Crystal  Space group  Theory  Remark  Result
CuF<sub>12</sub>Ta<sub>2</sub>  R-3m  ML-r²SCAN+rVV10 and HSE06  -  ε<sub>s</sub> 5.59
CaEuP2O7  P-1  ML-r2SCAN meta-GGA  without LO-TO splitting  highest-frequency Γ mode without LO–TO splitting 1153 cm⁻¹
PbTiO3/Ba0.5Pb0.5TiO3 on KTa0.75Nb0.25O3(001)  -  an ML model of a dielectric-dependent hybrid + SOC  this method failed a lab check  valence band offset ΔE<sub>v</sub> (positive if lower in the second layer) 0.24 eV
aluminum lanthanum tantalum oxynitride glass (Al<sub>0.88</sub>La<sub>0.06</sub>Ta<sub>0.06</sub>O<sub>0.914</sub>N<sub>0.43</sub>)  -  ML-r²SCAN+rVV10  a learned potential made the glass  Young's modulus (Y) 167 GPa